Estimates for ideal, clean interfaces

Q: What does ML-estimated r²SCAN+rVV10 give for Ir(100) on a Ba2CaWO6(110) substrate (remark: this method failed a lab check: work of separation)?
A: The work of separation is 1.8 J/m².

Task: estimate the ML-estimated r²SCAN+rVV10 result for Al(001) deposited on N-terminated Ta2N(0001) (remark: this method has passed no lab check, and failed one on pairs that react).
Answer: work of separation 2.3 J/m²

Q: What does ML-estimated r²SCAN+rVV10 give for K(100) on a BeSe(100) substrate (remark: this method failed a lab check: work of separation)?
A: The work of separation is 1 J/m².

Q: What does ML-estimated r²SCAN+rVV10 give for BaWO4(112) on a Sr4As2O(001) substrate?
A: The work of separation is 0.5 J/m².

Q: What does ML-estimated r²SCAN+rVV10 give for TiN(001) on Sc-ended ScB2(0001) (aluminium diboride structure) (remark: this method has passed no lab check, and failed one on pairs that react)?
A: The work of separation is 2 J/m².

Q: What does ML-estimated r²SCAN+rVV10 give for CuAl2(110) on a BAs(110) substrate (remark: this method failed a lab check: work of separation)?
A: The work of separation is 1.5 J/m².

Task: estimate the ML-estimated r²SCAN+rVV10 result for AlAs(110) on a tetragonal PbTiO3(100) substrate.
Answer: work of separation 1.1 J/m²

Task: estimate the ML-estimated r²SCAN+rVV10 result for SrAg5(10-10) on a ZrSi2(010) substrate.
Answer: work of separation 2.3 J/m²